Estimates, from a fitted model

ML-estimated volume per atom [Å³]
K2Ti3B2O10 | 12.0
RbMo3Ni3 (P63/m, No. 176) | 17.4
KB4PdO6F3 | 12.3
Ta3Pd | 17.2
Nd3TaS2O4F2 | 15.9
NaSi2As2 (R-3m, No. 166) | 23
YbGeF5 | 14.0
Ba3Mg2MnAsF9 | 16.1
Li6HoAl3O9 | 10.3
AgH8N5S3Ti3 | 11.9
NdGa4Rh2 (Pnma, No. 62) | 17.1
Mo4P2H10N2O | 10.4
Mn1.7Ru0.3PbO2 (C2/c) | 15.0
Rb2MgCl4 | 29
Ca2Nb7AgMo2O24 | 12.5
K4Nb8SiAs4O34 | 14.7